Q: What does ML-r2SCAN+rVV10 give for P-3m1 Sc2C(0001) on P-3m1 CaMg2Sb2(0001), fit 2?
A: The interface dipole Δ is 1.33 eV.

Task: estimate the ML-r2SCAN+rVV10 result for a tetragonal SrMoO4(001)/cubic AlAs(100) junction.
Answer: interface dipole Δ -1.74 eV

Q: What does ML-r2SCAN+rVV10 give for a cubic Fe(100)/tetragonal BiOF(001) junction?
A: The interface dipole Δ is 0.08 eV.

Q: What does ML-r2SCAN+rVV10 give for a hexagonal AlN(11-20)/orthorhombic RuSb2(110) junction?
A: The interface dipole Δ is -0.20 eV.